Estimated by a model fitted to DFT

Within ML-predicted HSE06, As on F's site next to a vacancy of F in CaF2 (space group Fm-3m) (remark: shallow levels aren't counted) is found to have a ε(+2/+1) referenced to the valence band edge of 3.1 eV.
Within estimated HSE06, the Be_Zr-Ta_Zr complex in monoclinic ZrO2 (remark: shallow levels aren't counted) is found to have a location of ε(+2/+1) above the valence band edge of 0.62 eV.
Within estimated HSE06, P replacing an O atom beside an Ag atom occupying a Hf site in monoclinic HfO2 (remark: shallow levels aren't counted) is found to have a position of the -2/-4 level above the VBM of 3.43 eV.
Within surrogate HSE06, F on the N site paired with an extra, interstitial Mn atom in wurtzite GaN (remark: shallow levels aren't counted) is found to have an energy of the +2/+1 transition above the valence band top of 2.24 eV.
A nearest-neighbor pair of an extra, interstitial carbon atom and nitrogen at an oxygen site in corundum (Al2O3) was studied in estimated HSE06 (remark: shallow levels aren't counted), where its transition level above valence band (0/-1) equals 4.9 eV.
The In-on-Al substitution adjacent to Ga on the La sublattice in rhombohedral LaAlO3 was studied in ML-HSE06 (remark: shallow levels aren't counted), where its transition level above valence band (+2/+1) equals 0.22 eV.
Within ML-HSE06, a Cr atom at an interstitial site beside Y at a Ga site in β-Ga2O3 (remark: shallow levels aren't counted) is found to have a thermodynamic charge transition level (+3/+2) from the valence band of 1.33 eV.
Ca substituting for Al paired with the In_Al substitutional defect at nearest-neighbour distance in wurtzite AlN was studied in ML-estimated HSE06 (remark: shallow levels aren't counted), where its ε(0/-1) − E_V equals 1.08 eV.